Neural-network predictions for real and hypothetical materials (not calculations).

When Na14Y7Zr2O17 [P2/m] is calculated with ML-r²SCAN, the real part of the relative permittivity at 633 nm is 0.0.

When La4Zn8In2Ag3Au3 [P-4m2] is calculated with ML-r²SCAN, the real part of the relative permittivity at 633 nm is -8.0.

We ran ML-r²SCAN on Al2Sn4Ge12Rh15 [Fmmm] and found that its real part of the relative permittivity at 633 nm is 4.3.

When YCoAuIn2 [I-4m2] is calculated with ML-r²SCAN, the real part of the relative permittivity at 633 nm is -1.2.

We ran ML-r²SCAN on LaAlZn2Ga [Imm2] and found that its real part of the relative permittivity at 633 nm is 0.8.

When Mg2GeS [R-3m] is calculated with ML-r²SCAN, the real part of the relative permittivity at 633 nm is 5.2.

We ran ML-r²SCAN on Mg2Ga4Cu4Rh [P3] and found that its real part of the relative permittivity at 633 nm is -8.0.

We ran ML-r²SCAN+rVV10 on CuScGeTe3 [Cmcm] and found that its real part of the relative permittivity at 633 nm is 20.1.

We ran ML-r²SCAN on Ba2PtGaHf2 [P4mm] and found that its real part of the relative permittivity at 633 nm is 2.2.

We ran ML-r²SCAN on TaIr3 [P63/mmc] and found that its real part of the relative permittivity at 633 nm is 19.1.

When U8N [P42/mnm] is calculated with ML-r²SCAN, the real part of the relative permittivity at 633 nm is -12.7.

When La2TeHfAs4 [P2/m] is calculated with ML-r²SCAN, the real part of the relative permittivity at 633 nm is 6.4.

When SrZnAs [P3m1] is calculated with ML-r²SCAN, the real part of the relative permittivity at 633 nm is 10.2.

We ran ML-r²SCAN on Sc6Nb2CN [Fm-3m] and found that its real part of the relative permittivity at 633 nm is 2.6.

We ran ML-r²SCAN on Nb6AuSb [Pm-3] and found that its real part of the relative permittivity at 633 nm is -4.6.

When FeV2Pt [C2/m] is calculated with ML-r²SCAN, the real part of the relative permittivity at 633 nm is 0.0.

We ran ML-r²SCAN on Y5ZnTe4 [I4/m] and found that its real part of the relative permittivity at 633 nm is 1.2.

We ran ML-r²SCAN on HfMgCu [P-62m] and found that its real part of the relative permittivity at 633 nm is -8.3.

When Ti2Fe2Zn3 [R-3m] is calculated with ML-r²SCAN, the real part of the relative permittivity at 633 nm is 2.3.

When SnBi5As2PdS4 [R3m] is calculated with ML-r²SCAN+rVV10, the real part of the relative permittivity at 633 nm is 12.8.

When Y5Mo2N7 [Cmmm] is calculated with ML-r²SCAN, the real part of the relative permittivity at 633 nm is 2.9.

When Y8SnBi3Se4 [R-3m] is calculated with ML-r²SCAN+rVV10, the real part of the relative permittivity at 633 nm is 6.3.

When FeNi9 [P4/m] is calculated with ML-r²SCAN, the real part of the relative permittivity at 633 nm is -13.4.

We ran ML-r²SCAN on Y4In7Ni35Ag29Hg3 [P4/mbm] and found that its real part of the relative permittivity at 633 nm is -6.6.